orthorhombic ordered Cs0.5Li0.5MgInTe3 in C2221 by ML-HSE06+D3 -> estimated E_gap 2.24 eV
P-4m2 InGaP2(112) [zincblende (110)] deposited on Fd-3m Ca2Nb2O7(110) by ML-r2SCAN+rVV10 (remark: this method failed a lab check) -> work of separation (WoS) 0.61 J m-2
Sb(0001) on AlF3(11−20) by ML-r2SCAN+rVV10 with HSE06 band edges -> n-type Schottky barrier 1.61 eV
monoclinic BeCd3S4 in C2 by ML-r2SCAN meta-GGA -> static relative permittivity 9.2
tetragonal Y4AgSn3Se6 in I4/mmm by ML-r2SCAN meta-GGA -> shear modulus of elasticity 33.1 GPa
orthorhombic Sn4AuZn3 in Pmm2 by ML-r2SCAN meta-GGA -> estimated E_gap 0.00 eV
triclinic Ca2Zn3Bi2Sb3O20 in P-1, zinc vacancy hopping, ion charge: 2, path: the easiest by ML-r2SCAN on a learned potential's paths -> migration energy barrier 1.66 eV
PdSi on InP(001) by ML-r2SCAN meta-GGA -> interfacial energy 0.69 J m-2